ML estimates for materials that may not exist (not first-principles results)

ML-r2SCAN gives the GaZr₂MoN₅(101̄1) surface in No. 143 a surface energy γ of 1.60 J/m^2.

ML-r2SCAN predicts that Sc2B3RhN3 in P-6m2 has a shear modulus of 142 GPa.

ML-r²SCAN+rVV10 predicts that Li₂SrF₄ in No. 55 has a Tr(κ_L)/3 of the isotopically pure material at 300 K (BTE, r2SCAN functional) of 2.23 W m-1 K-1.

ML-r2SCAN gives Rb₂NaYF₆ in No. 225 a predicted band gap of 7.68 eV.

ML-r²SCAN+rVV10 predicts that bilayer NbPS₄ (remark: this method failed a lab check) has a work of adhesion of 0.257 J/m^2.

ML-RPBE predicts that the Fe₃Mg(101̄0) surface in No. 194 has a RPBE-calculated adsorption energy E_ads for CO of -1.52 eV.

ML-r2SCAN gives Rb₂SnF₆ (rubidium hexafluorostannate(IV)) in No. 164 a clamped-ion dielectric permittivity ε(∞) of 2.10.

ML-r2SCAN gives the GaN (0001̄)/Zr₂Si interface an interfacial energy γ of -1.06 J/m^2.

ML-r²SCAN+U and HSE06 gives BaBiPuO₆ in No. 146 a clamped-ion dielectric permittivity ε(∞) of 4.76.

ML-r²SCAN with hybrid band edges gives the a-B₀.₇P₀.₃O₁.₃₁N₀.₃₃/GaN interface (remark: a learned potential made the glass; this method failed a lab check) a conduction-band offset (insulator minus the semiconductor) of 4.41 eV.

ML-HSE06 gives amorphous Ge–As–Te–Se (21 at.% Ge, 35 at.% As, 33 at.% Te and 11 at.% Se) (remark: a learned potential made the glass) a predicted band gap E_g excluding band-tail states of 1.49 eV.

ML-r2SCAN predicts that the SiGe (110)/Hf₂Ni interface has an interfacial energy γ of -0.05 J/m^2.